TiNi3 on GaP(110) was studied in ML-r2SCAN meta-GGA, where its areal energy density of the interface equals 0.90 J/m².

Within ML-r2SCAN meta-GGA, Ir in contact with GaN(0001) is found to have an areal energy density of the interface of 1.43 J/m².

HfPd3 in contact with c-BN(110) was studied in ML-r2SCAN meta-GGA, where its areal energy density of the interface equals 3.90 J/m².

Within ML-r2SCAN meta-GGA, TaMoN in contact with 4H-SiC(0001) is found to have an areal energy density of the interface of 0.31 J/m².

Within ML-r2SCAN meta-GGA, AuCu in contact with GaN(10-10) is found to have an areal energy density of the interface of 1.60 J/m².

Within ML-r2SCAN meta-GGA, V3Sb in contact with β-Ga2O3(100) is found to have an areal energy density of the interface of 0.25 J/m².

Within ML-r2SCAN meta-GGA, MoNi3 in contact with Ga2AsSb(001) is found to have an areal energy density of the interface of 0.68 J/m².

VSi2 on Cd2SeTe(001) was studied in ML-r2SCAN meta-GGA, where its areal energy density of the interface equals 1.62 J/m².

Within ML-r2SCAN meta-GGA, LaNi3 in contact with Ga2AsSb(110) is found to have an areal energy density of the interface of -0.89 J/m².

Within ML-r2SCAN meta-GGA, TiRh3 in contact with Ga2AsSb(110) is found to have an areal energy density of the interface of 0.29 J/m².

Within ML-r2SCAN meta-GGA, Ni3Si in contact with BP(001) is found to have an areal energy density of the interface of 1.33 J/m².

Be5Au in contact with InGaAs2(001) was studied in ML-r2SCAN meta-GGA, where its areal energy density of the interface equals 0.85 J/m².